Estimated by a model fitted to DFT

ordered Hf0.5Zr0.5O2 in No. 7, complex formed by an arsenic-for-hafnium substitution and a hafnium vacancy, an ordered alloy; ML-estimated hybrid DFT (HSE06) (remark: shallow levels aren't counted); (0/+1) level's depth below the conduction band minimum: 4.12 eV
ferroelectric orthorhombic hafnia, complex formed by a nitrogen-for-oxygen substitution and an interstitial nitrogen atom; surrogate hybrid DFT (HSE06) (remark: shallow levels aren't counted); (+2/+4) level's depth below the conduction band minimum: 4.68 eV
monoclinic ZrO2 in P21/c, C on Zr's site next to Mg on Zr's site; estimated hybrid DFT (HSE06) (remark: shallow levels aren't counted); (+1/+2) level's depth below the conduction band minimum: 4.72 eV
monoclinic gallium(III) oxide, complex formed by an arsenic-for-oxygen substitution and an interstitial cobalt atom; surrogate hybrid DFT (HSE06) (remark: shallow levels aren't counted); (+5/+7) level's depth below the conduction band minimum: 3.65 eV
quartz-type germania, complex formed by an interstitial carbon atom and an interstitial vanadium atom; ML-estimated hybrid DFT (HSE06) (remark: shallow levels aren't counted); (+1/+2) level's depth below the conduction band minimum: 3.16 eV